Estimates for ideal, clean interfaces

compound  functional  remark  ideal work of separation [J m-2]
P3121 IrGe4(0001) on R3m MoS2(0001)  estimated r2SCAN+rVV10  this method failed a lab check: work of separation  0.63
LaTaO4 (001) covered by RbLaSe2 (10-14)  estimated r2SCAN+rVV10  -  0.65
α-MoB-structured WB (110) with a Pd (111) overlayer  estimated r2SCAN+rVV10  this method has passed no lab check, and failed one on pairs that react  3.98
R-3m Ba3V2O8(0001) on P-3m1 TiS2(0001)  estimated r2SCAN+rVV10  -  0.34
Rb2O (100) covered by Be (0001)  estimated r2SCAN+rVV10  this method failed a lab check: work of separation  0.63
BaS3 (100) covered by ScGe (001)  estimated r2SCAN+rVV10  this method failed a lab check: work of separation  1.67
t-HfO2 (001) covered by TiAl3 (101)  estimated r2SCAN+rVV10  this method failed a lab check: work of separation  2.07
AgAuF4 (100) covered by Al (100)  estimated r2SCAN+rVV10  this method failed a lab check: work of separation  4.09
delafossite-structured PtCoO2 (11−20) with a Sb (0001) overlayer  estimated r2SCAN+rVV10  this method has passed no lab check, and failed one on pairs that react  1.42
XeF3 (11-1) covered by TlI (001)  estimated r2SCAN+rVV10  -  0.27
Fm-3m Ni(110) on Pm-3m TiRe(110)  estimated r2SCAN+rVV10  -  5.36
Pm-3m HfIr3(100) on P63/mmc Mg(0001)  estimated r2SCAN+rVV10  -  4.12
Fm-3m Rh(110) on R-3c Ni3C(01-12)  estimated r2SCAN+rVV10  -  4.28
Nb5B6 (010) covered by PdSb2 (110)  estimated r2SCAN+rVV10  -  3.3
Ba2Nb5O9 (001) covered by PrB6 (111)  estimated r2SCAN+rVV10  -  1.13
BaPd (010) covered by β-Co (100)  estimated r2SCAN+rVV10  -  1.59
Sc(0001) on Hf-ended SrHfO3(101) (orthorhombic perovskite structure)  estimated r2SCAN+rVV10  this method failed a lab check: a work of adhesion's change between two substrates  1.95
AgAlS2 (101) covered by TaP (001)  estimated r2SCAN+rVV10  this method failed a lab check: work of separation  2.64
MgTi2O5 (001) covered by GdNbO4 (010)  estimated r2SCAN+rVV10  -  1.11
TiW (100) [bcc (100)] covered by Nb3B2 (100)  estimated r2SCAN+rVV10  -  5.25
FePt (101) covered by V3Ge (110)  estimated r2SCAN+rVV10  -  4.37
Fm-3m ThP(100) on Im-3m V(100)  estimated r2SCAN+rVV10  -  3.35
MgCl2 (0001) covered by PdCoO2 (01-12)  estimated r2SCAN+rVV10  this method failed a lab check: work of separation  0.33
Al (111) covered by AcH2 (110)  estimated r2SCAN+rVV10  -  1.16
tetragonal BaTiO3 (210) covered by YGe (010)  estimated r2SCAN+rVV10  this method failed a lab check: work of separation  1.84
Pr2O2S (01-11) covered by BaMoO3 (100)  estimated r2SCAN+rVV10  this method failed a lab check: work of separation  1.64
V3Sb (111) covered by Mo2C (101)  estimated r2SCAN+rVV10  -  5.18
LaMg (110) covered by Ni2B (110)  estimated r2SCAN+rVV10  -  3.59
Zr5Si3 (0001) covered by Rh (110)  estimated r2SCAN+rVV10  -  5.63
HfB12 (111) covered by FeSn (0001)  estimated r2SCAN+rVV10  -  5.06
P63/mcm Sc5Si3(0001) on P63/mmc YSF(0001)  estimated r2SCAN+rVV10  this method failed a lab check: work of separation  1.6
WTe2 (001) covered by HgIn (10-14)  estimated r2SCAN+rVV10  -  0.57